Surrogate-model predictions

[ML-predicted HSE06] monoclinic ZrO2, Cu_Zr-Ga_Zr pair: binding energy in the neutral charge state = 1.16 eV